Compound  Theory  Remark  Work of separation [J/m²]
Os (0001)/Y2SiO5 (001) (X2 oxyorthosilicate structure)  ML-r2SCAN+rVV10  this method failed a lab check  1.11